ML estimates:

formula & symmetry & method & remark & result \\
\hline
tetragonal MgAuO$_2$ & P4/n & ML-r2SCAN, quasi-harmonic to first order & - & mean linear thermal expansion coefficient at 300 K from r2SCAN 8.1 ppm/°C \\
monoclinic Ba$_3$Cr$_2$O$_8$ & C2/c & ML-r2SCAN+U & without LO-TO splitting & maximum zone-center phonon frequency (no LO-TO splitting) 868 cm⁻¹ \\
Pt2SnSb & P-6m2 & ML-DFT (r2SCAN) & - & free-carrier plasma frequency 6.46 eV \\
orthorhombic Mg$_2$FePt & Imm2 & ML-DFT (r2SCAN) & - & K$_0$ 95 GPa \\